Estimates, from a fitted model

# ML-estimated bandgap [electronvolts]; ML-estimated enthalpy of formation [eV/at.]; ML-estimated thermal conductivity [W/(m K)]
RbBiTeO: 0.9 -1.02 0.78
Rh1.7Ir0.3O3: 1.5 -0.91 16
Al₂Tl₂SeO₃: 2.7 -1.99 1.5
YOBr: 5.8 -3.31 3.9
K₀.₄Rb₁.₆Nd₂Ti₃O₁₀: 3.4 -3.28 1.7
Sr₆Lu₄Mg₂Ge₃S₂₀: 3.0 -1.81 1.0
cubic Cu₁.₉₂O₀.₉P₀.₁₆₂As₀.₀₁₈ (Pn-3m, No. 224): 2.3 -0.62 2.0
Bi₁.₂Sb₀.₈Te₁.₇Se₁.₃: 0.21 -0.20 0.8
Si2.7Ge0.3Os2: 0.9 -0.41 7.8
La₄FeSb₁.₉₆As₀.₀₄S₁₀: 1.0 -1.63 1.0
Sr₃B₂N₄: 3.5 -1.22 3.3
Hg₃PS₄Cl: 2.6 -0.39 0.48
Ru₀.₉W₀.₁As₂: 0.69 -0.36 10
SrPrNaSe₃: 2.9 -2.01 1.6
CaC₀.₉₇Si₀.₀₃O₃: 7.0 -2.55 2.0
In0.98Ga0.02P: 1.4 -0.35 29
V₀.₂₂Ti₀.₇₈O₂: 1.6 -3.10 3.3
In7GaAs8: 0.49 -0.30 8
Ag₂ZrF₂(TeS₃)₂: 1.6 -0.87 0.62
SnPb2S3: 0.75 -0.50 0.67
EuBiAs₂O₈: 3.1 -2.01 2.9
tetragonal Ba₃Ti₂O₇ (I4/mmm, No. 139): 3.3 -3.37 1.7
PtSe0.95S0.05: 0.8 -0.33 5.8
Rb₂SiP₄S₁₃: 3.2 -0.65 1.1